Se34H20Ni4O2 in P-1 by ML-r2SCAN+rVV10 -> effective mass of holes 3.4 mₑ